Approximate values from a learned model for possibly hypothetical materials

We ran ML-r2SCAN on cubic Cs2TlLaF6 (Fm-3m) and found that its inverse volume compressibility is 35 GPa.

When GaRhS2 (Immm) is calculated with ML-r2SCAN, the −Re(ε)/Im(ε) at a wavelength of 633 nm is 0.02.

We ran ML-r2SCAN+rVV10 on monoclinic Sr2InIr2Au2Se3 (Cc) and found that its largest frequency gap in the phonon band structure is 12 cm⁻¹.

When the interface of SiGe (40.625% Ge) with silicon, (110) orientation, at the in-plane lattice constant of In0.1875Al0.25Ga0.5625As is calculated with ML-HSE06 + spin-orbit coupling, the estimated band gap Eg of Si is 0.71 eV.